Crystal; Space group; Case; Functional; Remark; (0/+1) defect level above the top of the valence band [eV]
Ga₂AlSb₃; I-4m2; tellurium incorporated on the antimony sublattice; ML-r2SCAN+rVV10 with HSE06 band edges; further charges may be stable; 1.1
CaMgGe; Pnma; Li on Ca's site; ML-DD-RSH-CAM; further charges may be stable; 0.0
SrS; Fm-3m; S vacancy; ML-r2SCAN+rVV10 with HSE06 band edges; further charges may be stable; 2.9
SrMoO4; P21/c; interstitial Mo; ML-DD-RSH-CAM; further charges may be stable; 5.9
Sr₂LaHO₃; P4/nmm; missing hydrogen atom; ML-DD-RSH-CAM; further charges may be stable; 3.9
AlGa₃Bi₄As₂P₆; P2₁3; interstitial gallium; ML-r2SCAN+rVV10 with HSE06 band edges; further charges may be stable; 1.1
SrNiF₆; R-3m; oxygen incorporated on the fluorine sublattice; ML-r2SCAN with HSE06 band edges; further charges may be stable; 1.1
Ag₂ZnSnTe₃S; P1; iodine incorporated on the tellurium sublattice; ML-r2SCAN+rVV10 with HSE06 band edges; further charges may be stable; 0.8
Si₁₅As₁₁; P2/m; oxygen incorporated on the arsenic sublattice; ML-r2SCAN with HSE06 band edges; further charges may be stable; 0.5
K₂LiVO₄; Cmc2₁; lithium-on-vanadium antisite defect; ML-r2SCAN with HSE06 band edges; further charges may be stable; 2.2
ZnAl₂Se₄; P-42m; missing selenium atom; ML-HSE06 hybrid DFT; further charges may be stable; 1.3
Hf₃CoRh₂Bi₃; I-4m2; missing hafnium atom; ML-r2SCAN with HSE06 band edges; further charges may be stable; 0.2
SrCa₅O₆; C2/m; nitrogen incorporated on the oxygen sublattice; ML-HSE06 hybrid DFT; further charges may be stable; 1.1
AgAlSe2; I-42d; Mg on Al's site; ML-HSE06 hybrid DFT; further charges may be stable; 0.0
Cu₃PSe₃S; Cm; magnesium incorporated on the copper sublattice; ML-HSE06 hybrid DFT; further charges may be stable; 1.1
CsRbSmYS₄; Pmma; hafnium incorporated on the samarium sublattice; ML-r2SCAN with HSE06 band edges; "further charges may be stable; 4f levels left out"; 2.8
Sm₂WO₆; Pmn2₁; interstitial tungsten; ML-r2SCAN with HSE06 band edges; "further charges may be stable; 4f levels left out"; 3.9
Sc₂TeSe₂; Immm; fluorine incorporated on the selenium sublattice; ML-HSE06 hybrid DFT; further charges may be stable; 1.4
LaCuS₂; Pnma; lanthanum-on-copper antisite defect; ML-r2SCAN+rVV10 with HSE06 band edges; further charges may be stable; 2.2
ZnSn₂O₅; Cmcm; fluorine incorporated on the oxygen sublattice; ML-r2SCAN with HSE06 band edges; further charges may be stable; 2.7
BaCu2Se2; Pnma; N on Se's site; ML-HSE06 hybrid DFT; further charges may be stable; 0.0
Rb₂AuSb; Cmcm; hydrogen interstitial defect; ML-HSE06 hybrid DFT; further charges may be stable; 0.9
BaCuYS₃; Cmcm; missing sulfur atom; ML-r2SCAN with HSE06 band edges; further charges may be stable; 1.6
BaIn₂O₄; P2₁/m; platinum incorporated on the barium sublattice; ML-r2SCAN with HSE06 band edges; further charges may be stable; 1.3
CrO₃; Ama2; fluorine incorporated on the oxygen sublattice; ML-r2SCAN+rVV10 with HSE06 band edges; further charges may be stable; 1.7
Cu₂GaAlSe₄; I-42m; chromium incorporated on the copper sublattice; ML-r2SCAN with HSE06 band edges; further charges may be stable; 0.7
C₆H₁₃N₃O₉S₂; P-1; missing oxygen atom; ML-r2SCAN with HSE06 band edges; further charges may be stable; 0.9
LiMoHWO₇; P-1; indium incorporated on the hydrogen sublattice; ML-r2SCAN with HSE06 band edges; further charges may be stable; 3.0
Ag₂B₂TeS₃; C2; silicon incorporated on the boron sublattice; ML-r2SCAN with HSE06 band edges; further charges may be stable; 1.9
HgCdS₂; Pna2₁; yttrium incorporated on the mercury sublattice; ML-r2SCAN+rVV10 with HSE06 band edges; further charges may be stable; 1.3
NaK₂Sb; Fm-3m; hydrogen incorporated on the antimony sublattice; ML-r2SCAN+rVV10 with HSE06 band edges; further charges may be stable; 0.8
Y₃ONS₂; C2/m; fluorine incorporated on the sulfur sublattice; ML-HSE06 hybrid DFT; further charges may be stable; 3.2